Rough figures, taken from calculations and perturbed at random

When Be interstitial [+2] in cubic BN is calculated with approximate r2SCAN, the migration enthalpy (in all three dimensions) is 2.21 eV.